Rough figures, taken from calculations and perturbed at random.

What does approximate HSE06 give for the metastable (+/2+) CTL below the CBM of As on Ga's site next to As on Ga's site in zinc-blende GaAs (F-43m)? about 0.88 eV.
In approximate HSE06, the metastable (0/+) CTL below the CBM associated with the H-vacancy pair (H$_\text{i}$–V$_\text{N}$) in hexagonal BN is 4.3 eV.
With approximate HSE06, the metastable (0/+) CTL below the CBM for the S-Mg pair (SO–MgZn) in ZnO is about 2.7 eV.
The short answer is that the approximate HSE06 metastable (4+/5+) CTL below the CBM for the Si-Cl pair (SiZr–ClO) in baddeleyite (ZrO$_{2}$) (remark: Cl_O–Si_Zr(+5) can rearrange into a lower defect; Cl_O–Si_Zr(+5) may not be converged; the host may rearrange around Cl_O–Si_Zr(+5)) is 5.16 eV.
At the approximate HSE06 level, the metastable (+/2+) CTL below the CBM for the Si-Hf pair (SiAl–HfAl) in α-Al$_{2}$O$_{3}$ (R$\bar{3}$c, no. 167) is about 2.12 eV.
